According to ML-r2SCAN, quasi-harmonic to first order, BiInCa4 in P4/mmm has a r²SCAN orientation-averaged coefficient of linear thermal expansion at 300 K of 16.6 ppm/K.

According to ML-r2SCAN, quasi-harmonic to first order, Ti5Hf5N8 in Cm has a r²SCAN orientation-averaged coefficient of linear thermal expansion at 300 K of 6.4 ppm/K.

According to ML-r²SCAN, GaPd4Sc5 in P4/mmm has an average linear thermal expansivity at T = 300 K of 12.8 ppm/K.

At the ML-r2SCAN, quasi-harmonic to first order level, Ti8SiGeB8N2 in P2/m shows a r²SCAN orientation-averaged coefficient of linear thermal expansion at 300 K of 6.9 ppm/K.

According to ML-r2SCAN, quasi-harmonic to first order, CrFe3SO3 in F-43m has a r²SCAN orientation-averaged coefficient of linear thermal expansion at 300 K of 6.1 ppm/K.

At the ML-r2SCAN, quasi-harmonic to first order level, AuPtCuCo8Zn in R3 shows a r²SCAN orientation-averaged coefficient of linear thermal expansion at 300 K of 12.9 ppm/K.

According to ML-r2SCAN, quasi-harmonic to first order, RaRbO3 in P-1 has a r²SCAN orientation-averaged coefficient of linear thermal expansion at 300 K of 24.3 ppm/K.

At the ML-r2SCAN, quasi-harmonic to first order level, Co3SmSrO7 in Cmm2 shows a r²SCAN orientation-averaged coefficient of linear thermal expansion at 300 K of 8.6 ppm/K.

According to ML-r2SCAN, quasi-harmonic to first order, CaZr4Sc3InPt2 in P4/mmm has a r²SCAN orientation-averaged coefficient of linear thermal expansion at 300 K of 9.8 ppm/K.

According to ML-r2SCAN, quasi-harmonic to first order, Ca12H4Si3O16 in P-4 has a r²SCAN orientation-averaged coefficient of linear thermal expansion at 300 K of 12.3 ppm/K.

At the ML-r2SCAN+rVV10, quasi-harmonic to first order level, Cu2HgSiC4 in I-42m shows a r²SCAN orientation-averaged coefficient of linear thermal expansion at 300 K of 6.8 ppm/K.

At the ML-r2SCAN, quasi-harmonic to first order level, Cu10Ga7Ba in P1 shows a r²SCAN orientation-averaged coefficient of linear thermal expansion at 300 K of 17.8 ppm/K.

According to ML-r2SCAN, quasi-harmonic to first order, CaFe3Ga2 in P6/mmm has a r²SCAN orientation-averaged coefficient of linear thermal expansion at 300 K of 13.4 ppm/K.

According to ML-r²SCAN, In7C in P-43m has an average linear thermal expansivity at T = 300 K of 18.4 ppm/K.

At the ML-r2SCAN, quasi-harmonic to first order level, AgScO2 in R-3m shows a r²SCAN orientation-averaged coefficient of linear thermal expansion at 300 K of 5.5 ppm/K.

At the ML-r²SCAN level, Pd3Mn4Li2 in Fm-3m shows an average linear thermal expansivity at T = 300 K of 16.1 ppm/K.

At the ML-r²SCAN level, beta-AgIO3 shows an average linear thermal expansivity at T = 300 K of 18.4 ppm/K.

At the ML-r2SCAN, quasi-harmonic to first order level, Zn2CaBaSi2 in P-3m1 shows a r²SCAN orientation-averaged coefficient of linear thermal expansion at 300 K of 14.3 ppm/K.

At the ML-r2SCAN, quasi-harmonic to first order level, TaTe in P4/nmm shows a r²SCAN orientation-averaged coefficient of linear thermal expansion at 300 K of 13.0 ppm/K.

According to ML-r2SCAN, quasi-harmonic to first order, PdSrTeO6 in P21 has a r²SCAN orientation-averaged coefficient of linear thermal expansion at 300 K of 6.3 ppm/K.

According to ML-r2SCAN, quasi-harmonic to first order, Ca3SnSe4 in P2/c has a r²SCAN orientation-averaged coefficient of linear thermal expansion at 300 K of 16.2 ppm/K.

At the ML-r²SCAN level, Ta5Nb8Co6Ge3W2 in C2/c shows an average linear thermal expansivity at T = 300 K of 6.7 ppm/K.

At the ML-r2SCAN, quasi-harmonic to first order level, La7Co4Ag2B4N in P-3m1 shows a r²SCAN orientation-averaged coefficient of linear thermal expansion at 300 K of 10.4 ppm/K.

According to ML-r²SCAN, Cu3Sr2O5 in Cmmm has an average linear thermal expansivity at T = 300 K of 12.1 ppm/K.